Surrogate-model predictions

ZrO2 (P42/nmc), Ga atom at an interstitial site in charge state +1, tetragonal by surrogate r2SCAN -> long-range migration barrier 1.57 eV